Estimated by a model fitted to DFT

Crystal  System  Theory  Result
monoclinic HfO2  Br-on-O substitution adjacent to Al at a site normally held by Hf  estimated HSE06  binding energy of the complex formed via Al_Hf(-1) + Br_O(+3) → Al_Hf–Br_O(+2) 2.38 eV
4H-SiC  nearest-neighbor pair of Br in place of one C atom and a Be_C substitution  ML-HSE06  binding energy for all-neutral constituents 4.44 eV
ZrO2  0 state of interstitial Cu, monoclinic  ML-predicted HSE06  activation energy for migration 1.78 eV
α-Al2O3  Fe_Al-Zr_Al pair  ML-predicted HSE06  binding energy (positive if they attract) (between neutral defects) 2.9 eV